# Surrogate-model predictions for known or invented materials (not first-principles results)

crystal, space group, functional, remark, result
O12V2Y5, C2, ML-r²SCAN+U, -, hole mass 9.6 m_e
(310) Co2Zn surface, I-43m, ML-r2SCAN meta-GGA, -, work function φ 4.43 eV
amorphous Ta-Hf-Zr-O (cation ratio Ta:Hf:Zr = 47:32:21), -, ML-r²SCAN with HSE06's shift, a learned potential made the glass; this method failed a lab check, predicted Tauc optical gap 4.82 eV
"crystalline AuNb on top of amorphous ZrO2, with 2 interfacial O atoms per nm²", -, ML-r2SCAN meta-GGA, a learned potential made the glass, rigid work of separation 3.33 J m⁻²